Machine-learning estimates, not calculations

Compound & Symmetry & Case & Functional & Result \\
\hline
CdTe (cadmium telluride) & - & C diffusing interstitially, +4 charge state & ML-estimated r²SCAN & migration barrier 1.25 eV \\
tungstenite (tungsten disulfide) & P6$_3$/mmc, #194 & complex of an As-for-S substitution and a N-for-S substitution & ML-HSE & binding energy of the complex for neutral defects (energy released on pairing) 0.43 eV \\